* tetragonal Ba$_2$OTe(001)/monoclinic As$_2$Te$_3$(001) junction: ML-r2SCAN+rVV10 with HSE06 band edges valence offset (film less substrate) -0.36 eV
* Pnnm OsP2(101) on Fm-3m Ar(100): ML-r2SCAN+rVV10 with HSE06 band edges valence offset (film less substrate) 5.73 eV
* tetragonal SnO$_2$(110)/rhombohedral MgB$_9$N(0001) junction: ML-r2SCAN+rVV10 with HSE06 band edges valence offset (film less substrate) -2.57 eV
* orthorhombic BaB$_2$Se$_6$(001)/hexagonal ZnO(11-20) junction: ML-r2SCAN+rVV10 with HSE06 band edges valence offset (film less substrate) 0.87 eV
* P63/mmc MgMoN2(10-10) on I41/amd GdVO4(110): ML-r2SCAN+rVV10 with HSE06 band edges (remark: 4f levels left out) valence offset (film less substrate) 4.24 eV
* rhombohedral Ga$_2$O$_3$(0001)/hexagonal BeO(0001)A junction: ML-r2SCAN+rVV10 with HSE06 band edges valence offset (film less substrate) 0.15 eV
* triclinic HfZrO$_4$(001) [baddeleyite (001)]/cubic MgO(100) junction: ML-r2SCAN+rVV10 with HSE06 band edges valence offset (film less substrate) -0.27 eV
* cubic GaP(110)/monoclinic Cu$_2$GeTe$_3$(010) junction, lattice match 2: ML-r2SCAN+rVV10 with HSE06 band edges valence offset (film less substrate) -0.88 eV
* P42/mnm TiO2(100) on Fm-3m BaS(100), fit 2: ML-r2SCAN+rVV10 with HSE06 band edges valence offset (film less substrate) -2.25 eV
* trigonal CaMg$_2$N$_2$(0001)/hexagonal InGaO$_3$(0001) junction: ML-r2SCAN+rVV10 with HSE06 band edges valence offset (film less substrate) 3.07 eV
* SiC(110) [F-43m]/cubic GaAs(110) junction, lattice match 2: ML-r2SCAN+rVV10 with HSE06 band edges valence offset (film less substrate) -1.15 eV
* triclinic Te$_3$SeO$_8$(001)/cubic Ca$_3$SnO(110) junction: ML-r2SCAN+rVV10 with HSE06 band edges valence offset (film less substrate) -3.67 eV
* cubic ScNiBi(110)/tetragonal AgAlTe$_2$(101) junction: ML-r2SCAN+rVV10 with HSE06 band edges valence offset (film less substrate) 1.20 eV
* cubic PbTe(111)/orthorhombic Ag$_2$SO$_4$(011) junction: ML-r2SCAN+rVV10 with HSE06 band edges valence offset (film less substrate) 1.65 eV
* rhombohedral NaLuS$_2$(0001)/monoclinic SrAl$_4$O$_7$(001) junction: ML-r2SCAN+rVV10 with HSE06 band edges valence offset (film less substrate) 2.25 eV
* cubic CaF$_2$(111)/cubic SrO(100) junction: ML-r2SCAN+rVV10 with HSE06 band edges valence offset (film less substrate) -4.34 eV